{"compound": "V16TeSe15", "space_group": "Fmm2, No. 42", "method": "ML-HSE06", "predicted band gap [eV]": 2.01}
{"compound": "LaNiIO6", "space_group": "P312, No. 149", "method": "ML-HSE06", "predicted band gap [eV]": 3.98}